Surrogate-model predictions

crystal	method	remark	result
TaMoN(001) (P4/nmm)/LiOH(001) (P4/nmm) junction	estimated r2SCAN+rVV10	this method failed a lab check: work of separation	work per unit area to separate the interface into two free surfaces 0.6 J/m²
LaS(100) (Fm-3m)/ScAl3(111) (Pm-3m) junction	estimated r2SCAN+rVV10	-	work per unit area to separate the interface into two free surfaces 1.3 J/m²
Ti-terminated Ti2AlN(0001) with a Zn(0001) overlayer	estimated r2SCAN+rVV10	this method has passed no lab check, and failed one on pairs that react	reversible work per unit area to separate the interface into two free surfaces 3.4 J/m²
TiSe2(0001) (P-3m1)/PdS(101) (P42/m) junction	estimated r2SCAN+rVV10	this method failed a lab check: work of separation	work per unit area to separate the interface into two free surfaces 0.4 J/m²
TaN(10-11) (P-62m)/Ca3WO6(010) (P21/c) junction	estimated r2SCAN+rVV10	this method failed a lab check: work of separation	work per unit area to separate the interface into two free surfaces 2.2 J/m²
Pm-3m RuAl(110) on I4/mmm In(101)	estimated r2SCAN+rVV10	-	work per unit area to separate the interface into two free surfaces 2.6 J/m²
Pd2B(101) (Pnnm)/Mg(0001) (P63/mmc) junction	estimated r2SCAN+rVV10	-	work per unit area to separate the interface into two free surfaces 2.7 J/m²
SrTl(111) (Pm-3m)/V3Ge(111) (Pm-3n) junction	estimated r2SCAN+rVV10	-	work per unit area to separate the interface into two free surfaces 2.1 J/m²
Pm-3m LuPd(110) on Cmcm Hf3AlN(001)	estimated r2SCAN+rVV10	-	work per unit area to separate the interface into two free surfaces 2.7 J/m²
Sn(110) (I41/amd)/Y2C(0001) (R-3m) junction	estimated r2SCAN+rVV10	-	work per unit area to separate the interface into two free surfaces 2.4 J/m²
Mo2N(101) with a Cu(001) overlayer	estimated r2SCAN+rVV10	this method has passed no lab check, and failed one on pairs that react	reversible work per unit area to separate the interface into two free surfaces 3.1 J/m²
CdSe(10-10) (P63mc)/PbS(100) (Fm-3m) junction	estimated r2SCAN+rVV10	-	work per unit area to separate the interface into two free surfaces 0.4 J/m²